Learned estimates of DFT results for known or invented materials.

ML-r2SCAN+rVV10 predicts that GaAuZnS3 (11-3) (space group Cm, monoclinic) (from the bulk band edges) has an ionization potential of 5.44 eV.

ML-HSE06 hybrid DFT predicts that the (100) surface of MgAl2O4 (space group Ama2) (from the bulk band edges) has an ionization potential of 7.98 eV.

ML-HSE06 hybrid DFT predicts that Mg3Sr2O4Cl2 (103) (space group I4/mmm, tetragonal) (from the bulk band edges) has an ionization potential of 5.34 eV.

ML-r2SCAN meta-GGA gives Hf3Ca2O8 (0001) (space group R-3m, rhombohedral) (from the bulk band edges) an ionization potential of 4.36 eV.

ML-HSE06 hybrid DFT gives zirconium tungstate (40-1) (space group C2/m, monoclinic) (from the bulk band edges) an ionization potential of 9.74 eV.

ML-HSE06 hybrid DFT predicts that FeSnF4 (010) (space group Cmc21, orthorhombic) (from the bulk band edges) has an ionization potential of 5.51 eV.

ML-r2SCAN+rVV10 gives GaCoTaLi (210) (space group F-43m, cubic) (from the bulk band edges) an ionization potential of 4.05 eV.

ML-HSE06 hybrid DFT predicts that BaTe2O6 (100) (space group Cmcm, orthorhombic) (from the bulk band edges) has an ionization potential of 6.69 eV.

ML-r2SCAN meta-GGA gives ZnP2S6 (010) (space group C2/c, monoclinic) (from the bulk band edges) an ionization potential of 6.48 eV.

ML-r2SCAN+rVV10 gives In5CuSe4S4 (001) (space group P-42m, tetragonal) (from the bulk band edges) an ionization potential of 5.70 eV.

ML-r2SCAN meta-GGA predicts that P2WO8 (010) (space group Cm, monoclinic) (from the bulk band edges) has an ionization potential of 9.22 eV.

ML-r2SCAN meta-GGA predicts that GaCo3Ta3SiAs (112) (space group C2221, orthorhombic) (from the bulk band edges) has an ionization potential of 4.80 eV.

ML-HSE06 hybrid DFT gives the (111) surface of Be2Sc4Si5O18 (space group Cccm) (from the bulk band edges) an ionization potential of 8.52 eV.

ML-HSE06 hybrid DFT gives Tc2MnCaO6 (112) (space group I-4, tetragonal) (from the bulk band edges) an ionization potential of 5.51 eV.

ML-HSE06 hybrid DFT predicts that MgInO2 (10-13) (space group P63/mmc, hexagonal) (from the bulk band edges) has an ionization potential of 4.77 eV.

ML-HSE06 hybrid DFT gives α-Zr2N2S (0001) (from the bulk band edges) an ionization potential of 6.68 eV.

ML-r2SCAN meta-GGA predicts that MoW3Sc4Gd4O24 (001) (space group P1, triclinic) (from the bulk band edges) has an ionization potential of 7.28 eV.

ML-HSE06 hybrid DFT predicts that Sr2Ge3O8 (11-1) (space group C2/m, monoclinic) (from the bulk band edges) has an ionization potential of 7.39 eV.

ML-r2SCAN meta-GGA predicts that Fe4CaO7 (110) (space group Pmn21, orthorhombic) (from the bulk band edges) has an ionization potential of 6.49 eV.

ML-HSE06 hybrid DFT predicts that CuSr2NSe (001) (space group P4/mmm, tetragonal) (from the bulk band edges) has an ionization potential of 3.64 eV.

ML-HSE06 hybrid DFT gives the (10-1) surface of Mg2Nb2O7 (space group P21/c) (from the bulk band edges) an ionization potential of 8.58 eV.

ML-r2SCAN meta-GGA predicts that the (001) surface of Sc2ZrS5 (space group Pnma) (from the bulk band edges) has an ionization potential of 6.39 eV.

ML-HSE06 hybrid DFT predicts that germanium(II) sulfide (100) (space group Pnma, orthorhombic) (from the bulk band edges) has an ionization potential of 5.15 eV.

ML-r2SCAN meta-GGA predicts that Zr2PdNaF11 (010) (space group C2/m, monoclinic) (from the bulk band edges) has an ionization potential of 7.84 eV.

ML-HSE06 hybrid DFT gives the (001) surface of CaCl2 (space group Pnnm) (from the bulk band edges) an ionization potential of 8.75 eV.

ML-HSE06 hybrid DFT predicts that ThHfO4 (100) (space group I41md, tetragonal) (from the bulk band edges) has an ionization potential of 7.52 eV.

ML-r2SCAN meta-GGA predicts that the (110) surface of SnO2 (space group I41/amd) (from the bulk band edges) has an ionization potential of 8.22 eV.

ML-r2SCAN meta-GGA gives the (41-50) surface of Mg3MoO6 (space group R3) (from the bulk band edges) an ionization potential of 7.35 eV.

ML-HSE06 hybrid DFT predicts that calcium tellurite (001) (space group P21/c, monoclinic) (from the bulk band edges) has an ionization potential of 6.15 eV.

ML-HSE06 hybrid DFT gives rubidium nickel trifluoride (001) (space group Pnma, orthorhombic) (from the bulk band edges) an ionization potential of 7.78 eV.

ML-r2SCAN meta-GGA gives Zr2CuAgF11 (011) (space group P-1, triclinic) (from the bulk band edges) an ionization potential of 7.27 eV.

ML-r2SCAN meta-GGA gives ordered AlSb0.125P0.875 (100) (space group F-43m, cubic) (from the bulk band edges) an ionization potential of 5.62 eV.